Br6KRb2Sc(010) surface (space group P2_1/c, #14) | ML-r²SCAN+rVV10 | ionization energy: 6.56 eV
CrIn3O6(010) surface (space group C2/c, #15) | ML-r²SCAN | ionization energy: 5.18 eV
B4In2MgO10(001) surface (space group P-1, #2) | ML-r²SCAN | ionization energy: 6.89 eV
Ti15SnS32 (space group R-3m), (01-12) surface | ML-r²SCAN+rVV10 | ionization energy: 6.15 eV
Ge2N2O(012) surface (space group Pmma, #51) | ML-r²SCAN | ionization energy: 6.59 eV
BC3F5K(10-1) surface (space group P2_1/c, #14) | ML-r²SCAN | ionization energy: 6.72 eV
N2SrZr(001) surface (space group P4/nmm, #129) | ML-GGA-PBEsol | ionization energy: 2.70 eV
SrGeN2 (space group Pbca), (021) surface | ML-r²SCAN | ionization energy: 3.36 eV